Surrogate-model predictions

{"compound": "hexagonal Tm (0001) on a cubic GaN (111)A substrate", "method": "ML-estimated r2SCAN+rVV10", "remark": "this method failed a lab check: work of separation", "work of separation per unit area [J m-2]": 3.99}
{"compound": "Cmcm BaPd(010) on Fm-3m DyH2(110)", "method": "ML-estimated r2SCAN+rVV10", "work of separation per unit area [J m-2]": 0.81}
{"compound": "fcc Au (110) on a trigonal ZrSe2 (0001) substrate", "method": "ML-estimated r2SCAN+rVV10", "remark": "this method failed a lab check: work of separation", "work of separation per unit area [J m-2]": 0.81}
{"compound": "P42/mnm IrO2(101) on I-42d AgInSe2(101)", "method": "ML-estimated r2SCAN+rVV10", "remark": "this method failed a lab check: work of separation", "work of separation per unit area [J m-2]": 1.11}
{"compound": "η′-Cu6Sn5 (100) on a cubic LaSn3 (100) substrate", "method": "ML-estimated r2SCAN+rVV10", "work of separation per unit area [J m-2]": 1.52}
{"compound": "trigonal Sb2Te (0001) on an α-Po (100) substrate", "method": "ML-estimated r2SCAN+rVV10", "work of separation per unit area [J m-2]": 0.44}
{"compound": "P-3m1 SrMg2N2(0001) on P212121 BeO2H2(001)", "method": "ML-estimated r2SCAN+rVV10", "work of separation per unit area [J m-2]": 0.61}
{"compound": "I4/mmm K2HgO2(001) on I4/mcm Ba3TiS5(001)", "method": "ML-estimated r2SCAN+rVV10", "work of separation per unit area [J m-2]": 0.41}